Estimated by a model fitted to DFT

Task: estimate the ML-r2SCAN+rVV10 result for cubic ThN(100)/orthorhombic Ca₂Ga₂O₅(110) (remark: this method failed a lab check: work of separation).
Answer: interfacial work of separation 1.9 J m-2

Task: estimate the ML-r2SCAN+rVV10 result for hexagonal AlB₂(101̄2)/cubic GaSb(110) (remark: this method failed a lab check: work of separation).
Answer: interfacial work of separation 1.3 J m-2